ML estimates (not first-principles results).

With ML-r2SCAN+rVV10, we obtain for Co2AsTe6 [C2/m, monoclinic] a cohesive energy with spin-orbit coupling of 3.0 eV/atom.

Calculations on Ba4Zn2Ni18Au9 [P2_1, monoclinic] with ML-r2SCAN yield a cohesive energy with spin-orbit coupling of 3.9 eV/atom.

Calculations on Zr8Ti4Zn10InSi2 [P3, trigonal] with ML-r2SCAN yield a cohesive energy with spin-orbit coupling of 4.0 eV/atom.

With ML-r2SCAN, we obtain for Y3Au4Sn4 [Immm] a cohesive energy with spin-orbit coupling of 4.2 eV/atom.

With ML-r2SCAN, we obtain for Ag2HgSiSe3O [P21/c] a cohesive energy with spin-orbit coupling of 3.2 eV/atom.

With ML-r2SCAN, we obtain for Sr2PdAl2 [C2/m, monoclinic] a cohesive energy with spin-orbit coupling of 3.4 eV/atom.

Calculations on Cs4K2BiP [P-6m2, hexagonal] with ML-r2SCAN+rVV10 yield a cohesive energy with spin-orbit coupling of 1.8 eV/atom.

With ML-r2SCAN, we obtain for Cu2La2IrPt2 [C2/m, monoclinic] a cohesive energy with spin-orbit coupling of 5.3 eV/atom.